Output of a DFT surrogate for real and hypothetical materials (not first-principles results)

When YIr2 on BeTe(001) is calculated with ML-r2SCAN with HSE06 band edges (remark: this method failed a lab check), the Schottky barrier Φn is 1.56 eV.